Estimates for ideal, clean interfaces

Compound	Theory	Remark	Work of separation [J/m²]
cubic MgPd(110)/monoclinic Hf₂Te(001) interface	ML-r2SCAN+rVV10	-	1.46
rhombohedral RbSmS₂(0001)/rhombohedral Sb₂Te₂Se(0001) interface	ML-r2SCAN+rVV10	-	0.26
R-3c CaCO3(10-14) on P-62m CaAgAs(10-10)	ML-r2SCAN+rVV10	-	0.87
cubic Sc₃InN(110)/hexagonal V₂AlC(101̄0) interface	ML-r2SCAN+rVV10	-	2.32
Si-terminated caesium chloride-structured RuSi(111)/W(110) interface	ML-r2SCAN+rVV10	this method has passed no lab check, and failed one on pairs that react	4.38
rhombohedral Bi(0001)/face-centered cubic Au(110) interface	ML-r2SCAN+rVV10	-	1.2
tetragonal SnO₂(100)/monoclinic As₂Te₃(201) interface	ML-r2SCAN+rVV10	-	0.31
cubic SnF₃(100)/cubic CdS(100) interface	ML-r2SCAN+rVV10	-	0.48
hexagonal Nb₂GaC(0001)/tetragonal Sn(101) interface	ML-r2SCAN+rVV10	-	3.3
cubic Co₂MnSi(211)/rhombohedral CaMgC₂O₆(101̄4) interface	ML-r2SCAN+rVV10	this method failed a lab check: work of separation	0.79
tetragonal TiAlN₂(110) [rock salt (100)]/cubic GaN(110) interface	ML-r2SCAN+rVV10	this method failed a lab check: work of separation	1.55
trigonal BaMg₂P₂(0001)/tetragonal BiOCl(001) interface	ML-r2SCAN+rVV10	-	0.47